ML estimates for real and hypothetical materials (not simulated directly)

compound, symmetry, case, functional, remark, result
hexagonal Nb4AlC3(0001) on orthorhombic GeS(100), -, -, ML-r2SCAN+rVV10, this method failed a lab check, work of separation (WoS) 2.61 J/m^2
hexagonal Al5C3N(0001)/cubic BeSe(110) heterojunction, -, -, ML-r2SCAN+rVV10 with HSE06 band edges, -, barrier height for holes going from Al5C3N to BeSe 1.40 eV
NaTlCaF6, P-31c, -, ML-r²SCAN, -, effective mass of holes 16.2 m0
ordered Hf0.5Zr0.5NI0.5Br0.5, No. 11, N vacancy, ML-r2SCAN with HSE06 band edges, further charges may be stable, trap level Et − Ev (+1/0) 2.16 eV
Co2InIrO6, R3, -, ML-r2SCAN+U, -, bulk modulus 202 GPa
β-Ga2O3(001) contacted by Pt3In, -, -, ML-r2SCAN with HSE06 band edges, this method failed a lab check, barrier height ΦBn 1.22 eV
amorphous Ti58Fe42 oxynitride with 24% N, -, -, ML-r2SCAN+rVV10, a learned potential made the glass, formation energy -2.37 eV per atom
Li2AmIO6, R-3, -, ML-r²SCAN, -, effective mass of holes 5.4 m0
Pd2Ge on AlN(10-10), -, -, ML-r²SCAN, -, interfacial energy 2.42 J/m^2
Ca4Mn2O7, No. 14, -, ML-HSE, -, predicted bandgap energy 3.72 eV
F9Mn2Tl3Zn, No. 164, -, ML-r2SCAN+U, -, average electron effective mass 0.53 m0
Co7La12Y, No. 148, -, ML-r²SCAN, -, shear modulus 9.9 GPa